These calculated values have been blurred a little, so none is exact

## monoclinic ZrO2 (P21/c), defect pair of Cl on the O site and N on the O site (ClO–NO)
approximate HSE06 results
remark: at or just beyond a band edge in HSE06
E(-1/-2) - E_VBM: 4.73 eV

## zinc-blende GaAs (F-43m), Cu on Ga's site next to S on As's site
approximate HSE06 results
E(0/-1) - E_VBM: 0.37 eV